# Predictions of a model fitted to DFT for real and hypothetical materials (not calculations)

the Cd(H₂TaO₃)₂·H₂O (100) surface (P-1) (from the bulk band edges) was studied in ML-HSE, where its ionization energy equals 6.90 eV. Within ML-HSE, the Ba2 Bi1 I2 K1 (0001) surface (P-3m1) (from the bulk band edges) is found to have an ionization energy of 3.30 eV.